Neural-network predictions for real and hypothetical materials (not simulated directly)

At the ML-r2SCAN level, ZrRu6Si4 in P-6m2 shows a longitudinal elastic wave velocity (v_l) of 6.68 km s⁻¹.

According to ML-r2SCAN, orthorhombic intermetallic La2CuSn6 in Amm2, no. 38 has a longitudinal elastic wave velocity (v_l) of 3.96 km s⁻¹.

According to ML-r2SCAN+U, Gd2CoRuO6 in P21/c has a longitudinal elastic wave velocity (v_l) of 5.75 km s⁻¹.

According to ML-r2SCAN, cubic Lu1 Sb1 Se7 Y6 in F-43m, no. 216 has a longitudinal elastic wave velocity (v_l) of 4.50 km s⁻¹.

At the ML-r2SCAN level, orthorhombic ordered Ag3Ta0.5Nb0.5S4 in C222_1, no. 20 shows a longitudinal elastic wave velocity (v_l) of 2.94 km s⁻¹.

At the ML-r2SCAN level, orthorhombic yttrium palladium gold germanide (Y3Pd2Au2Ge4) in Pmma, no. 51 shows a longitudinal elastic wave velocity (v_l) of 4.41 km s⁻¹.

At the ML-r2SCAN level, Cu3NbSeS3 in R3m shows a longitudinal elastic wave velocity (v_l) of 4.22 km s⁻¹.

At the ML-r2SCAN level, Zr5Sn2Si2 in Cmce shows a longitudinal elastic wave velocity (v_l) of 5.40 km s⁻¹.

At the ML-r2SCAN level, tetragonal sodium lithium selenide (Na2LiSe6) in P4_2/mmc, no. 131 shows a longitudinal elastic wave velocity (v_l) of 3.35 km s⁻¹.

According to ML-r2SCAN, tetragonal Fe5 Ga1 Nb1 Pt6 Ti3 in P4mm, no. 99 has a longitudinal elastic wave velocity (v_l) of 4.75 km s⁻¹.

According to ML-r2SCAN+rVV10, tetragonal yttrium sulfide (Y2S) in P4/nmm, no. 129 has a longitudinal elastic wave velocity (v_l) of 5.32 km s⁻¹.

According to ML-r2SCAN, orthorhombic intermetallic SrMg in Pbcm, no. 57 has a longitudinal elastic wave velocity (v_l) of 3.73 km s⁻¹.

According to ML-r2SCAN+rVV10, AgZn2GaS4 in I-42m has a longitudinal elastic wave velocity (v_l) of 4.99 km s⁻¹.

According to ML-r2SCAN, tetragonal intermetallic Cr3Ni12Cu in P4/mmm, no. 123 has a longitudinal elastic wave velocity (v_l) of 6.06 km s⁻¹.

At the ML-r2SCAN level, monoclinic strontium ruthenium aluminum carbide (Sr2Ru2Al2C) in C2/m, no. 12 shows a longitudinal elastic wave velocity (v_l) of 4.48 km s⁻¹.

According to ML-r2SCAN, trigonal Co21 Mn2 Nb3 W8 Zr14 in P3m1, no. 156 has a longitudinal elastic wave velocity (v_l) of 5.37 km s⁻¹.

At the ML-r2SCAN+rVV10 level, rhombohedral intermetallic Y8Pt3Ag in R-3m, no. 166 shows a longitudinal elastic wave velocity (v_l) of 3.60 km s⁻¹.

According to ML-r2SCAN, tetragonal C1 Ge2 Ti2 Zn2 in I4/mmm, no. 139 has a longitudinal elastic wave velocity (v_l) of 5.90 km s⁻¹.

According to ML-r2SCAN, La3AgAl3Ge2 in P-62m has a longitudinal elastic wave velocity (v_l) of 4.37 km s⁻¹.

According to ML-r2SCAN, skutterudite-type NiP3 has a longitudinal elastic wave velocity (v_l) of 7.61 km s⁻¹.

At the ML-r2SCAN+rVV10 level, orthorhombic S3 Se1 Sn1 Zr1 in Pmn2_1, no. 31 shows a longitudinal elastic wave velocity (v_l) of 3.59 km s⁻¹.

At the ML-r2SCAN+rVV10 level, triclinic Au1 Fe2 P3 Se12 in P1, no. 1 shows a longitudinal elastic wave velocity (v_l) of 2.71 km s⁻¹.

At the ML-r2SCAN level, BCo11Mn in C2/m shows a longitudinal elastic wave velocity (v_l) of 5.95 km s⁻¹.

At the ML-r2SCAN level, monoclinic Al1 Mg6 N1 Ni1 Pd1 in P2/m, no. 10 shows a longitudinal elastic wave velocity (v_l) of 6.01 km s⁻¹.